compound; symmetry; system; functional; remark; result
orthorhombic BiVO4 (001)/orthorhombic MgTe2O5 (010) junction; -; -; ML-r2SCAN+rVV10 with HSE06 band edges; -; valence offset (film less substrate) -1.54 eV
Ge3W2O12; P2/m; -; ML-r2SCAN+rVV10; -; bulk modulus 136 GPa
Sr30.4Ti10Si3O56.5 glass; -; -; ML-HSE06; a learned potential made the glass; estimated gap with tail states 4.46 eV
Al2SiO5; Pnnm; interstitial Br; an ML model of the study of a defect (r2SCAN, against HSE06's band edges); further charges may be stable; defect's formation energy in mid-gap, under the growth that favours it 2.93 eV
tetragonal ZnSiAs2 (101)/orthorhombic BiGaO3 (010) junction; -; -; ML-r2SCAN+rVV10 with HSE06 band edges; -; valence offset (film less substrate) 1.19 eV
LaPtP; P-6m2; -; ML-r²SCAN; -; shear modulus 49 GPa
NaTaO3/K0.5Na0.5NbO3 on SrTiO3(001); -; -; an ML model of a dielectric-dependent hybrid + SOC; this method failed a lab check; hole barrier from the first layer into the second -0.34 eV
RbNdSe2; I41/amd; -; ML-r2SCAN+rVV10; -; shear modulus 22.9 GPa